Machine-learning estimates for real and hypothetical materials:

ML-r²SCAN predicts that W$_5$GaSn$_3$ (P6$_3$/mcm, No. 193) has a plasma frequency ω$_p$ of 3.25 eV. ML-r²SCAN gives Sc$_4$Al$_6$Zn$_8$Cu$_5$Ru (P4/mbm, No. 127) a plasma frequency ω$_p$ of 3.32 eV. ML-r²SCAN gives Y$_2$Pt$_2$Sn$_3$ (C2/m, No. 12) a plasma frequency ω$_p$ of 3.76 eV. ML-r²SCAN predicts that TaNb$_6$Sn (Pmn2$_1$, No. 31) has a plasma frequency ω$_p$ of 3.06 eV.